Within ML-r2SCAN, a neutral Au vacancy in GaAgAu2 (space group Cm, monoclinic) (in the gold-rich limit) is found to have a formation energy of 0.40 eV.
Within ML-r2SCAN+rVV10, a (110)-oriented surface of C28H24CoN6O8 (space group P-1, triclinic) (from the bulk band edges) is found to have a valence band maximum below the vacuum level of 4.99 eV.
Within ML-r2SCAN, Rb2BaC2O6 (space group R-3m, rhombohedral) (remark: without LO-TO splitting) is found to have a highest phonon wavenumber at q = 0 (without LO–TO splitting) of 1417 cm^-1.
Within an ML model of a dielectric-dependent hybrid + spin-orbit coupling, the β-AlGaO3/β-Al1.5Ga0.5O3 heterojunction, coherently strained to (010)-oriented β-Ga2O3 (remark: this method failed a lab check) is found to have a ΔEc (β-Al1.5Ga0.5O3 relative to β-AlGaO3) of 0.38 eV.